These calculated values have been blurred a little, so none is exact.

For the metastable (3+/2+) CTL above the VBM of a vacancy of O next to interstitial H in rutile GeO2 (P42/mnm), approximate DFT-r2SCAN yields about 1.6 eV.
With exchange and correlation described by approximate HSE06 (Ansatz, on a learned potential's structure, coarse mesh), the segregation energy per defect for a Σ19 grain boundary on the (331) plane of rhodium with nitrogen in interstitial hole 1 is -0.6 eV.
Going by approximate DFT-r2SCAN, the migration barrier for 3D diffusion for H interstitial migration in rock-salt TiC should be about 0.68 eV.
If approximate r2SCAN with HSE06 band edges is used for V3Sb on Ga2AsSb(001) (remark: this method failed its lab check), the resulting hole Schottky barrier is about 0.1 eV.
In this work, the E_bind (positive means attraction) for neutral defects for C on As's site next to N on As's site in zinc-blende GaAs (F-43m) at the approximate DFT-HSE06 level is 0.13 eV.
For Sb interstitial migration in hexagonal La₂O₃ (charge state +5), we find the approximate DFT-HSE06 E_mig within the (0 0 1) plane to be about 1.87 eV.
Going by approximate DFT-r2SCAN, the upper limit on E_mig for 3D diffusion for Li migration by the interstitial mechanism in BeO (P63mc, wurtzite, charge +1) should be about 1.81 eV.
The approximate DFT-r2SCAN result for the segregation energy from bulk In₀.₅Al₀.₅P of Ge substituting for Al, Ga or In at the In₀.₅Al₀.₅P/In₀.₅Ga₀.₅P(001) interface (1.55×10¹⁴/cm²) is -0.03 eV.
The approximate DFT-HSE06 data give the (2+/1+) CTL above the VBM for a Ti substitutional on Mg complexed with a vacant O site in periclase (MgO) as about 3.10 eV.
What does approximate DFT-r2SCAN give for the migration barrier along [0 0 1] of Cl interstitial migration in α-quartz GeO₂ (charge state +1)? about 1.0 eV.
With approximate DFT-r2SCAN, the band offset VBM(Si₀.₅Ge₀.₅) − VBM(Si) for the interface of Si0.5Ge0.5 on Si(110) (remark: the alloy is an ordered stand-in) is about 0.42 eV.
